Estimates for ideal, clean interfaces

Q: What does estimated r2SCAN+rVV10 give for a film of TaSi$_{2}$(10$\bar{1}$1) on SrPd$_{5}$(10$\bar{1}$0)?
A: The work of separation is 4.18 J/m².

Task: estimate the estimated r2SCAN+rVV10 result for Ta$_{2}$Si(112) (CuAl2 structure) covered by Nb(110) (remark: this method has passed no lab check, and failed one on pairs that react).
Answer: work of separation 4.38 J/m²